Surrogate-model predictions for real and hypothetical materials (not simulated directly).

S migration by the interstitial mechanism in SiGeBi6S13 (space group I-43m) (path: the easiest) was studied in ML-HSE06 on a learned potential's paths, where its migration barrier equals 0.52 eV.
monolayer ZrS3 on AuAl2(111) was studied in ML-r2SCAN+rVV10, where its unrelaxed work of separation equals 1.83 J/m².
Within ML-r2SCAN+rVV10 with HSE06 band edges, the Co(0001)/HfO2(210) (polar orthorhombic hafnia structure) interface is found to have an electron barrier of 2.66 eV.
the Ti2AlN(0001)/CuGaTe2(110) interface was studied in ML-r2SCAN+rVV10 (remark: this method failed a lab check), where its work of separation equals 2.70 J/m².
Zr-Al-Pb-Nb-O glass (cation ratio Zr:Al:Pb:Nb = 52:26:17:5) was studied in ML-r2SCAN+rVV10 (remark: a learned potential made the glass), where its formation energy equals -3.21 eV/atom.
a Ti3Pd5/Si(110) Schottky contact was studied in ML-r²SCAN, where its interface energy equals -0.09 J/m².
Within ML-GGA-PBEsol, La3Ac2Si2N3 (space group No. 71) is found to have a bulk modulus of 84 GPa.
BaV2O6 (barium metavanadate) (space group No. 162) was studied in ML-r²SCAN, where its mean electron effective mass equals 2.68 electron masses.
the La2Hg5Ca3 (010) surface (space group No. 65) was studied in ML-r²SCAN, where its work function equals 2.98 eV.
Ba2V2Ag3F19 (space group No. 141) was studied in ML-r2SCAN+U, where its mean electron effective mass equals 8.5 electron masses.
Within ML-r²SCAN, Cs3In2Sb3 (space group No. 63) is found to have a mean electron effective mass of 0.34 electron masses.
Sr3(BH4)3(BO3) (space group No. 36) was studied in ML-r²SCAN (remark: without LO-TO splitting), where its highest zone-center phonon frequency equals 2612 cm⁻¹.